Output of a DFT surrogate for real and hypothetical materials (not first-principles results):

ML-r²SCAN+rVV10 run on amorphous Si60Y27Pd13 oxynitride with 36% N (remark: a learned potential made the glass) finished: Young's modulus = 118 GPa
ML-r²SCAN+rVV10 run on amorphous Si₅Sb₃₇S₅₈ (at.%) (remark: a learned potential made the glass) finished: ΔE_form = -0.25 eV per atom
ML-DFT (r2SCAN) run on tetragonal BaLa₂CuO₅ (P4/mbm, no. 127) finished: shear modulus G = 58 GPa
ML-r²SCAN with hybrid band edges run on 4H-SiC/Be₀.₈Zn₀.₂O interface (remark: a learned potential made the glass; this method failed a lab check) finished: conduction band discontinuity ΔE_c (positive if higher in Be₀.₈Zn₀.₂O₁) = 0.85 eV
ML-DFT (r2SCAN) run on monoclinic Ag₂MgIn₂S₅ (Cm, no. 8) finished: lattice contribution to the thermal conductivity at 300 K (directional average, single isotope per element, r2SCAN + BTE) = 1.26 W/mK
ML-r²SCAN with hybrid band edges run on 4H-SiC/Ta₀.₈Sn₀.₂O₂.₀₆N₀.₂₃ interface (remark: a learned potential made the glass; this method failed a lab check) finished: conduction band discontinuity ΔE_c (positive if higher in Ta₀.₈Sn₀.₂O₂.₀₆N₀.₂₃) = 0.03 eV
ML-r²SCAN+rVV10 with HSE06 band edges run on P63/mmc MgMoN2(10-12) on Pnma LaYO3(100) finished: valence band discontinuity ΔE_v (positive if higher in MgMoN₂) = 3.43 eV
ML-DFT (r2SCAN) run on Sc2Mn2Si3S11 (P21) finished: heat of formation = -1.20 eV per atom